The Ge_Rh–Rh_Ge double antisite in Rh₃Y₂Ge₅ (space group Ibam) (charge: 0) was studied in ML-DFT (r2SCAN), where its close anti-site pair energy equals 1.41 eV.
Within ML-DFT (r2SCAN), Pa and S on each other's sites in Ag3PaS4 (space group Pmn21) (charge: 0) is found to have a close anti-site pair energy of 6.53 eV.
Hf and Zr on each other's sites in HfZrGeIr (space group Fm-3m) (charge: 0) was studied in ML-DFT (r2SCAN), where its close anti-site pair energy equals -0.39 eV.
The Cu_Rh–Rh_Cu double antisite in RhCuS₂ (space group P2₁/m) (charge: 0) was studied in ML-DFT (r2SCAN), where its close anti-site pair energy equals 1.93 eV.
The Fe_Y–Y_Fe double antisite in Fe₂Y₂O₅ (space group Pna2₁) (charge: 0) was studied in ML-DFT (r2SCAN), where its close anti-site pair energy equals 1.41 eV.
Within ML-DFT (r2SCAN), the Sc_Si–Si_Sc double antisite in ScSi₂ (space group I4/mmm) (charge: 0) is found to have a close anti-site pair energy of 2.91 eV.
Within ML-DFT (r2SCAN), the Pd_Sb–Sb_Pd double antisite in TiPd₂Sb (space group P6₃/mmc) (charge: 0) is found to have a close anti-site pair energy of 1.77 eV.
The Sn_Te–Te_Sn double antisite in Sn₂Nd₅Te (space group I4/mcm) (charge: 0) was studied in ML-DFT (r2SCAN), where its close anti-site pair energy equals 0.35 eV.
Within ML-DFT (r2SCAN), the Y_Te–Te_Y double antisite in YCTeO₅ (space group Pbca) (charge: 0) is found to have a close anti-site pair energy of 2.34 eV.
Within ML-DFT (r2SCAN), N and V on each other's sites in VN2 (space group P6/mmm) (charge: 0) is found to have a close anti-site pair energy of 6.84 eV.
Sr and V on each other's sites in SrV2O6 (space group C2/m) (charge: 0) was studied in ML-DFT (r2SCAN), where its close anti-site pair energy equals 4.50 eV.
The Sn_Si–Si_Sn double antisite in SnSiO₄ (space group P3₁21) (charge: 0) was studied in ML-DFT (r2SCAN), where its close anti-site pair energy equals 1.95 eV.
Within ML-DFT (r2SCAN), the Mg_Bi–Bi_Mg double antisite in BiMg₈LaO₁₁ (space group P1) (charge: 0) is found to have a close anti-site pair energy of -0.35 eV.
Within ML-DFT (r2SCAN), the Sr_Y–Y_Sr double antisite in Y₂SrF₈ (space group C2/m) (charge: 0) is found to have a close anti-site pair energy of 1.27 eV.
The Ag_Co–Co_Ag double antisite in AgCo₄Mg₅ (space group P4/mmm) (charge: 0) was studied in ML-DFT (r2SCAN), where its close anti-site pair energy equals -0.12 eV.
Within ML-DFT (r2SCAN), Ga and Mg on each other's sites in MgCuGa4 (space group Cmcm) (charge: 0) is found to have a close anti-site pair energy of 0.48 eV.
The S_Se–Se_S double antisite in Ge₈Te₃Se₃S₉O (space group Cm) (charge: 0) was studied in ML-r2SCAN+rVV10, where its close anti-site pair energy equals -0.09 eV.
The Bi_Sc–Sc_Bi double antisite in ScBiO₃ (space group Pnma) (charge: 0) was studied in ML-DFT (r2SCAN), where its close anti-site pair energy equals 1.85 eV.
Within ML-DFT (r2SCAN), the Ga_In–In_Ga double antisite in Ga₃InN₄ (space group Cm) (charge: 0) is found to have a close anti-site pair energy of -0.53 eV.
Within ML-DFT (r2SCAN), the La_Y–Y_La double antisite in La₃YO₆ (space group P2₁/m) (charge: 0) is found to have a close anti-site pair energy of 0.10 eV.
Ga and Sr on each other's sites in SrAl5Ga3Co2 (space group Fm-3m) (charge: 0) was studied in ML-DFT (r2SCAN), where its close anti-site pair energy equals 2.36 eV.
As and Cr on each other's sites in CrAs3S2O4 (space group P21/m) (charge: 0) was studied in ML-r2SCAN+rVV10, where its close anti-site pair energy equals 2.28 eV.
Within ML-r2SCAN+U, the Mg_Ni–Ni_Mg double antisite in NiMgSrF₆ (space group P3̄1c) (charge: 0) is found to have a close anti-site pair energy of -0.09 eV.
Within ML-DFT (r2SCAN), the Ge_Si–Si_Ge double antisite in Pt₂GeSi (space group P2₁/m) (charge: 0) is found to have a close anti-site pair energy of 0.07 eV.
Within ML-DFT (r2SCAN), the Rb_Pa–Pa_Rb double antisite in PaRbN₂ (space group R3̄m) (charge: 0) is found to have a close anti-site pair energy of 4.79 eV.
The Sn_Nb–Nb_Sn double antisite in Sn₂Nb (space group I4/mmm) (charge: 0) was studied in ML-DFT (r2SCAN), where its close anti-site pair energy equals 2.66 eV.
Within ML-DFT (r2SCAN), the Ag_S–S_Ag double antisite in Bi₃Ag₂LiS₆ (space group C2/m) (charge: 0) is found to have a close anti-site pair energy of 1.92 eV.
Ge and Mn on each other's sites in Mn2SnGe (space group Cmcm) (charge: 0) was studied in ML-DFT (r2SCAN), where its close anti-site pair energy equals 1.54 eV.
Within ML-DFT (r2SCAN), the Si_Cr–Cr_Si double antisite in CrSi₂ (space group I4/mmm) (charge: 0) is found to have a close anti-site pair energy of 5.14 eV.
Within ML-r2SCAN+U, the Mg_Nb–Nb_Mg double antisite in Nb₂MgO₄ (space group I4₁/amd) (charge: 0) is found to have a close anti-site pair energy of 2.22 eV.
Within ML-r2SCAN+U, the Sr_Ta–Ta_Sr double antisite in Ta₂SrO₆ (space group P4₂/mnm) (charge: 0) is found to have a close anti-site pair energy of 3.77 eV.
The La_Zn–Zn_La double antisite in ZnNi₂La₂ (space group Immm) (charge: 0) was studied in ML-DFT (r2SCAN), where its close anti-site pair energy equals 1.72 eV.